Rough figures, taken from calculations and perturbed at random

| Crystal | Case | Functional | Remark | Trap level E_t − E_v (2+/+) [eV] |
|---|---|---|---|---|
| baddeleyite-type hafnium oxide | (W_Hf–Ba_Hf) defect complex | approximate DFT-HSE06 | the host may rearrange around Ba_Hf–W_Hf(+2) | 0.61 |